1. P42/nmc ZrO2(001) on Pm-3m KZnF3(110): ML-r2SCAN+rVV10 with HSE06 band edges valence offset (film less substrate) 0.71 eV
2. C2/c YNbO4(010)/Pm-3m BaSnO3(100) heterojunction: ML-r2SCAN+rVV10 with HSE06 band edges valence offset (film less substrate) -1.04 eV
3. F-43m YNiSb(110) on Pna21 CdP2(110), fit 2: ML-r2SCAN+rVV10 with HSE06 band edges valence offset (film less substrate) 0.97 eV
4. P63mc KSnAs(10-10)/I-42d AgGaS2(101) heterojunction, coincidence cell 2: ML-r2SCAN+rVV10 with HSE06 band edges valence offset (film less substrate) 1.84 eV